interface between RhGa and 4H-SiC(0001); ML-r2SCAN with HSE06 band edges (remark: this method failed a lab check); n-type Schottky barrier 1.5 eV
interface between Pd₃Pb and AlN(0001̄); ML-r2SCAN with HSE06 band edges (remark: this method failed a lab check); n-type Schottky barrier 3.8 eV
interface between ScB₁₂ and β-Ga₂O₃(001); ML-r2SCAN with HSE06 band edges (remark: this method failed a lab check); n-type Schottky barrier 0.1 eV
interface between InBi and AlAs(001); ML-r2SCAN with HSE06 band edges (remark: this method failed a lab check); n-type Schottky barrier 1.1 eV
interface between YGa₂ and AlGaN₂(0001̄); ML-r2SCAN with HSE06 band edges (remark: this method failed a lab check); n-type Schottky barrier 1.7 eV
C49-TiSi2 on AlN(10-10); ML-r2SCAN with HSE06 band edges (remark: this method failed a lab check); n-type Schottky barrier 2.3 eV
interface between WN and Si(111); ML-r2SCAN with HSE06 band edges (remark: this method failed a lab check); n-type Schottky barrier 0.3 eV
interface between C₄₉-TiSi₂ and N-terminated diamond(001); ML-r2SCAN with HSE06 band edges (remark: this method failed a lab check); n-type Schottky barrier 3.2 eV
interface between Ta₂Co and AlGaN₂(0001̄); ML-r2SCAN with HSE06 band edges (remark: this method failed a lab check); n-type Schottky barrier 1.7 eV
interface between Co and Ge(110); ML-r2SCAN with HSE06 band edges (remark: this method failed a lab check); n-type Schottky barrier 0.5 eV
Ta3B4 on InAlP2(001); ML-r2SCAN with HSE06 band edges (remark: this method failed a lab check); n-type Schottky barrier 1.1 eV
Zr3Cu4Si2 on SiGe(110); ML-r2SCAN with HSE06 band edges (remark: this method failed a lab check); n-type Schottky barrier 0.5 eV